Estimates from a network trained on simulations for materials that may not exist.

ML-r2SCAN run on In4CuAl5 (P4/mmm) finished: Drude plasma frequency = 9.08 eV
ML-r2SCAN run on Zr3Pt3Sb4 (I-43d) finished: hole effective mass m_h* = 1.73 m0
ML-r2SCAN run on MgSc3TaCd3O11(051) slab (Pmmm), from the bulk band edges finished: valence band maximum below the vacuum level = 6.23 eV
ML-r2SCAN run on Ni2Ir (I4/mmm) finished: bulk elastic modulus = 256 GPa
ML-r2SCAN run on α-Cr, Si in dilute solid solution finished: solution energy relative to the elemental solute = -0.51 eV
ML-r2SCAN+rVV10 run on Tl2MnSe2 (Ibam) (remark: without LO-TO splitting) finished: maximum zone-center phonon frequency (no LO-TO splitting) = 223 cm-1
an ML model of a dielectric-dependent hybrid + SOC run on interface of SrSn0.5Hf0.5O3 with CaSnO3, pseudomorphic on La0.5Bi0.5LuO3(001) (remark: this method failed a lab check) finished: valence band offset E_v(SrHf0.5Sn0.5O3) − E_v(CaSnO3) = 0.04 eV
ML-r2SCAN run on Sr4PtSb2(110) slab (I-42d) finished: valence band maximum below the vacuum level = 3.16 eV
ML-r2SCAN+rVV10 with HSE06 band edges run on Ag(001) on KMgF3(110) (cubic perovskite structure) finished: n-type SBH = 3.33 eV
ML-r2SCAN+rVV10 run on P3121 BiPO4(0001) deposited on R-3m CaCN2(11-20) (remark: this method failed a lab check) finished: work of interfacial separation = 1.21 J/m²
ML-r2SCAN+rVV10 with HSE06 band edges run on I-42d CuInTe2(001) on P42/mnm GeO2(100), fit 2 finished: valence band offset E_v(CuInTe2) − E_v(GeO2) = 3.58 eV
ML-HSE06 run on αII-VO(PO4), point defect Li_i (remark: further charges may be stable) finished: trap level E_t − E_v (0/+) = 2.09 eV